Provenance: each value below was estimated by a machine-learned model emulating the named method, and none was calculated or measured. Some random noise has been added.

For Sb(0001) in contact with Zr-ended aluminium diboride-type ZrB2(0001) across an interface containing 11.5 boron atoms per square nanometre (remark: not checked against measurements), estimated r²SCAN gives the relaxed work of adhesion as 1.2 J/m^2.
For the work of separation of In(101) on wurtzite-type ZnO(11-20) with 1.25 ML of titanium where the two meet (remark: this method failed a lab check: a work of adhesion's change between two substrates), estimated r2SCAN+rVV10 yields about 1.06 J/m^2.
Based on estimated r²SCAN, the work of separation (relaxed, with the impurity staying on whichever surface gives the lower energy) for the In(101)/zircon-type HfSiO4(101) boundary decorated with chlorine impurities at 1.2e15 cm⁻² (remark: not checked against measurements) is estimated at 0.1 J/m^2.
The estimated r²SCAN number for the relaxed separation work of the interface between Pb(111) and molybdenum disilicide-type MoSi2(001) containing 6.8 hydrogen atoms per square nanometre (remark: not checked against measurements) is 0.38 J/m^2.
Going by estimated r²SCAN, the work of separation (relaxed, with the impurity staying on whichever surface gives the lower energy) for Ir(111) in contact with Fe2P-type Pd2Si(0001) across an interface containing 8.3 atoms/nm² of oxygen (remark: not checked against measurements) should be 1.20 J/m^2.
